Rough figures, taken from calculations and perturbed at random.

Note that the approximate r²SCAN upper bound on the migration barrier (within the (1 0 0) plane) for Br_{i} migration in monoclinic gallium oxide (C2/m, No. 12, β-phase, charge state -1) (remark: In r2SCAN a form with the displaced host atom further from the guest, or the host further rearranged, lies up to 0.2 eV below the lowest compact form) is 3.4 eV.
Going by approximate r²SCAN, the upper bound on the migration barrier (in all three dimensions) for vacancy-mediated Ge diffusion on the Al sublattice in monoclinic alumina (C2/m, No. 12, θ-phase, charge state -2) should be about 3.5 eV.
Within approximate r²SCAN, the upper bound on the migration barrier (in all three dimensions) for Al_{i} migration in tetragonal titanium dioxide (P42/mnm, No. 136, rutile, charge state +3) comes to 1.72 eV.
We report the approximate r²SCAN upper bound on the migration barrier (in all three dimensions) for vacancy-mediated In diffusion on the Ga sublattice in hexagonal gallium nitride (P63mc, No. 186, wurtzite, charge state -3) as 2.58 eV.
[approximate r²SCAN] The upper bound on the migration barrier (in all three dimensions) for Pt migration by the interstitial mechanism in ZrSiO4 (I41/amd, zircon-type, charge +2) is 2.75 eV.
Approximate r²SCAN predicts the upper bound on the migration barrier (in all three dimensions) for Si_{i} migration in hexagonal tungsten disulfide (P63/mmc, No. 194, bulk 2H, charge state 0) to be about 2.97 eV.
Checked the approximate r²SCAN upper bound on the migration barrier (in all three dimensions) for Pd_{i} migration in monoclinic zirconia (P21/c, No. 14, monoclinic, charge state 0) and got 2.7 eV.
Next is Ti_{i} migration in hexagonal zinc oxide (P63mc, No. 186, wurtzite, charge state +4) (remark: In r2SCAN a form with the displaced host atom further from the guest, or the host further rearranged, lies up to 0.5 eV below the lowest compact form), where approximate r²SCAN puts the upper bound on the migration barrier (in all three dimensions) at about 1.35 eV.
Here the upper bound on the migration barrier (in all three dimensions) for P migration by the interstitial mechanism in La2O3 (P-3m1, hexagonal, charge +5) (remark: The lowest form's or the saddle's largest moves, in the smaller cell and then in HSE06, add up to over 0.8 Å, so HSE06's value is less sure) is given by approximate r²SCAN as 3.8 eV.
In this work, the upper bound on the migration barrier (in all three dimensions) for Sb migration by the interstitial mechanism in ZnO (P63mc, wurtzite, charge +3) (remark: In r2SCAN a form with the displaced host atom further from the guest, or the host further rearranged, lies up to 0.3 eV below the lowest compact form) at the approximate r²SCAN level is 1.12 eV.
When Hf_{i} migration in rhombohedral yttrium oxyfluoride (R-3m, No. 166, rhombohedral, charge state +2, unpaired electrons: 2) (remark: If the spin changes on the way, to 0 unpaired electrons, the barrier in r2SCAN could be as low as 3.91 eV) is treated with approximate r²SCAN, the upper bound on the migration barrier (in all three dimensions) is about 4.39 eV.
